{"compound": "amorphous SiO2/HfO2 interface modified by an oxide layer of 75 at.% Po and 25 at.% Na on a cation basis", "method": "ML-DFT (r2SCAN)", "remark": "a learned potential made the glass; this method failed a lab check; the HfO2 is largely crystalline", "shift in threshold voltage [V]": -1.04}
{"compound": "Bi3Zr on amorphous HfO2", "method": "ML-DFT (r2SCAN)", "remark": "a learned potential made the glass", "work of separation W_sep without relaxation [J m-2]": 0.9}
{"compound": "Ag3 Na1 Te2", "space_group": "Pnma, No. 62", "system": "(301) slab", "method": "ML-DFT (r2SCAN)", "ionisation energy [eV]": 4.6}
{"compound": "Ge1 O4 Zn3", "space_group": "P212121, No. 19", "system": "for T = 300 K", "method": "ML-DFT (r2SCAN)", "κL (isotopically pure) [W/m-K]": 3.1}
{"compound": "Co1 Te8 Ti4", "space_group": "C2/m, No. 12", "method": "ML-r2SCAN+rVV10", "E_f [eV atom⁻¹]": -0.7}
{"compound": "Sb (01-12) contact to ML Bi2Se3", "method": "ML-r2SCAN+rVV10", "ideal work of separation (unrelaxed) [J m-2]": 0.3}
{"compound": "Cl6 K1 Li1 Pb1", "space_group": "P-31c, No. 163", "method": "ML-r2SCAN+rVV10", "electron effective mass [mₑ]": 1.7}
{"compound": "β-Ga1.5Al0.5O3/β-Al0.25In0.25Ga1.5O3 heterojunction, strained to β-Al0.5In0.25Ga1.25O3 (−201)", "method": "an ML model of a dielectric-dependent hybrid+SOC", "remark": "this method failed a lab check", "conduction band offset Ec(β-Al0.25In0.25Ga1.5O3) − Ec(β-Al0.5Ga1.5O3) [eV]": -0.2}
{"compound": "IrGe/3C-SiC (110) Schottky contact", "method": "ML-DFT (r2SCAN)", "interface energy [J m-2]": 1.6}
{"compound": "Li1 Na1 O3 Zr1", "space_group": "P21, No. 4", "method": "ML-DFT (r2SCAN)", "K0 [GPa]": 98}
{"compound": "Sb2Te (0001) [P-3m1]/BaSiF6 (11-20) [R-3m] stack", "method": "ML-r2SCAN+rVV10 with HSE06 band edges", "remark": "this method failed a lab check", "Schottky barrier height for electrons [eV]": 4.2}
{"compound": "KNbO3/LaAlO3 heterojunction, strained to SrTiO3 (001)", "method": "an ML model of a dielectric-dependent hybrid+SOC", "remark": "this method failed a lab check", "valence band offset Ev(KNbO3) − Ev(LaAlO3) [eV]": 0.0}
{"compound": "Ga2 Pb1 S2 Te2", "space_group": "Cccm, No. 66", "system": "(001) slab", "method": "ML-r2SCAN+rVV10", "surface formation energy [J m-2]": 0.3}
{"compound": "film of AgLaOS (001) [P4/nmm] on BN (110) [F-43m]", "method": "ML-r2SCAN+rVV10 with HSE06 band edges", "valence band offset Ev(AgLaOS) − Ev(BN) [eV]": 3.2}
{"compound": "Ag1 Sb2", "space_group": "Pa-3, No. 205", "system": "(100) slab", "method": "ML-DFT (r2SCAN)", "workfunction [eV]": 4.5}
{"compound": "crystalline NbTaN2 on amorphous HfSiO4", "method": "ML-DFT (r2SCAN)", "remark": "a learned potential made the glass", "work of separation W_sep without relaxation [J m-2]": 0.8}
{"compound": "Ga3 Li3 Mg4 S12 U2", "space_group": "C2/m, No. 12", "method": "ML-DFT (r2SCAN)", "electron effective mass [mₑ]": 1.6}
{"compound": "Sc2ZrCo", "space_group": "I-4m2", "method": "ML-DFT (r2SCAN)", "E_f [eV atom⁻¹]": -0.1}
{"compound": "monolayer GaTe on Ta2Se", "method": "ML-r2SCAN+rVV10 with HSE06 band edges", "remark": "this method failed a lab check", "Schottky barrier height for electrons [eV]": 0.4}
{"compound": "PtSn on 4H-SiC(000-1)", "method": "ML-DFT (r2SCAN)", "interface energy [J m-2]": 1.3}
{"compound": "Mg6 O8 Si1", "space_group": "Fm-3m, No. 225", "system": "O self-interstitial", "method": "ML-r2SCAN with HSE06 band edges", "remark": "further charges may be stable", "acceptor ionization energy (0/-) [eV]": 4.6}
{"compound": "Ga2 Ir3 Mg1", "space_group": "P63/mmc, No. 194", "method": "ML-DFT (PBEsol)", "room-temperature resistivity [micro-ohm cm]": 12}
{"compound": "Cu1 F3 O12 Sr5 V3", "space_group": "P2, No. 3", "method": "ML-DFT (r2SCAN)", "remark": "without LO-TO splitting", "highest Γ-point phonon frequency [cm-1]": 918}
{"compound": "Ga1 Sb1", "space_group": "P-1, No. 2", "system": "Ti substituting for Ga", "method": "ML-DD-RSH-CAM", "remark": "further charges may be stable", "acceptor ionization energy (0/-) [eV]": 0.5}